- CaLaRhO$_{4}$ (Aem2, #39): ML-r2SCAN+U shifted to the HSE06 gap photon energy hν at the 1 per micron onset of direct absorption 2.77 eV
- Sr$_{2}$YTaO$_{6}$ (I4/m, #87): ML-r2SCAN shifted to the HSE06 gap photon energy hν at the 1 per micron onset of direct absorption 5.70 eV
- C$_{10}$H$_{10}$Br$_{2}$N$_{6}$O$_{2}$Ca (P2$_{1}$/m, #11): ML-r2SCAN+rVV10 shifted to the HSE06 gap photon energy hν at the 1 per micron onset of direct absorption 3.75 eV
- Tl3Cl2Br (Immm): ML-r2SCAN shifted to the HSE06 gap+SOC photon energy hν at the 1 per micron onset of direct absorption 2.65 eV
- LiLa10AgSe16 (R3): ML-r2SCAN+rVV10 shifted to the HSE06 gap photon energy hν at the 1 per micron onset of direct absorption 2.72 eV
- Cs8SrSn7Se3 (P21/c): ML-r2SCAN+rVV10 shifted to the HSE06 gap photon energy hν at the 1 per micron onset of direct absorption 1.54 eV
- C$_{10}$H$_{7}$Br$_{5}$O$_{2}$ (Cc, #9): ML-r2SCAN+rVV10 shifted to the HSE06 gap photon energy hν at the 1 per micron onset of direct absorption 4.50 eV
- Fr$_{2}$NaScF$_{6}$ (Fm-3m, #225): ML-r2SCAN shifted to the HSE06 gap+SOC photon energy hν at the 1 per micron onset of direct absorption 8.55 eV
- Sr$_{2}$Y$_{3}$InCu$_{2}$SiO$_{12}$ (P2$_{1}$/c, #14): ML-r2SCAN shifted to the HSE06 gap photon energy hν at the 1 per micron onset of direct absorption 3.87 eV
- PbY$_{2}$S$_{4}$ (Pnma, #62): ML-r2SCAN shifted to the HSE06 gap photon energy hν at the 1 per micron onset of direct absorption 3.40 eV
- C$_{10}$O$_{16}$N$_{4}$S$_{3}$ (P2$_{1}$, #4): ML-r2SCAN+rVV10 shifted to the HSE06 gap photon energy hν at the 1 per micron onset of direct absorption 2.40 eV
- C$_{6}$H$_{4}$LaErNO$_{6}$ (P2$_{1}$2$_{1}$2$_{1}$, #19): ML-r2SCAN+rVV10 shifted to the HSE06 gap photon energy hν at the 1 per micron onset of direct absorption 5.00 eV
- SmBO$_{2}$Te (C2/c, #15): ML-r2SCAN shifted to the HSE06 gap photon energy hν at the 1 per micron onset of direct absorption 2.81 eV
- krieselite (Al$_{2}$GeO$_{4}$F$_{2}$): ML-r2SCAN shifted to the HSE06 gap photon energy hν at the 1 per micron onset of direct absorption 6.95 eV
- YP$_{7}$ (P2$_{1}$/c, #14): ML-r2SCAN shifted to the HSE06 gap photon energy hν at the 1 per micron onset of direct absorption 1.61 eV
- KBa$_{2}$InTe$_{3}$ (R3m, #160): ML-r2SCAN+rVV10 shifted to the HSE06 gap photon energy hν at the 1 per micron onset of direct absorption 2.19 eV